These calculated values have been blurred a little, so none is exact.

The approximate DFT-r2SCAN value of the E_b (Mg_Hf^• + H_i^• → (Mg_Hf-H_i)^••, positive = bound) for the Mg_Hf–H_i center in hafnium zirconate (Pc, No. 7, chemically ordered alloy) (remark: the host may rearrange around Mg_Hf–H_i(+2); a lower state of Mg_Hf–H_i(+2) may be missing; the host may rearrange around Mg_Hf(+1); a lower state of Mg_Hf(+1) may be missing) is about 0.52 eV.
Result for the Nb_Hf–Zr_Hf center in monoclinic hafnium dioxide, approximate PBE0 level, E_b (Nb_Hf^× + Zr_Hf^× → (Nb_Hf-Zr_Hf)^×, positive = bound): 0.0 eV.
For reference, the approximate DFT-r2SCAN E_b (Ca_Al′ + V_Al′′′ → (Ca_Al-V_Al)′′′′, positive = bound) for Ca on Al's site next to a vacancy of Al in alpha-Al2O3 (R-3c) (remark: Ca_Al–v_Al(-4) may not be converged; Ca_Al–v_Al can rearrange into a lower defect; v_Al can rearrange into a lower defect) is -0.7 eV.
We report the approximate DFT-r2SCAN E_b (Mn_Ga^× + V_Ga^× → (Mn_Ga-V_Ga)^×, positive = bound) for the Mn_Ga–V_Ga center in gallium(III) nitride as 1.27 eV.
In the approximate DFT-HSE06 description of B on Si's site next to B on Si's site in β-Si3N4 (P63/m) (remark: the host may rearrange around B_Si–B_Si(+1)), the E_b (Fermi energy at the valence band edge, positive = bound) is about 1.2 eV.
The approximate DFT-HSE06 result for the E_b (Be_Ga^× + Sc_Ga^× → (Be_Ga-Sc_Ga)^×, positive = bound) of the Be_Ga–Sc_Ga center in gallium(III) nitride is about -0.2 eV.
The predicted E_b (Fermi energy at the conduction band edge, positive = bound) for the Ga_Al–Hf_Al center in aluminium nitride, using approximate DFT-HSE06, is about 0.9 eV.
